Neural-network predictions for materials that may not exist (not first-principles results):

Compound & Space group & Functional & Lowest bulk plasmon energy [eV] \\
\hline
LaIrSb₃ & #107 & ML-r²SCAN & 14.8 \\
Sb₈PTe₃Se₃ & #166 & ML-r²SCAN & 15.5 \\
YCa₂Rh₂ & #139 & ML-r²SCAN & 9.4 \\
CaY₃Rh₄ & #123 & ML-r²SCAN & 10.8 \\
Ca₂Ni₃AuGe₄ & #115 & ML-r²SCAN & 15.1 \\
Rh₄In₂GaGe & #123 & ML-r²SCAN & 16.7 \\
BaCu₃SnB & #38 & ML-r²SCAN & 11.6 \\
Ti₂In₃Ir₃ & #47 & ML-r²SCAN & 13.3 \\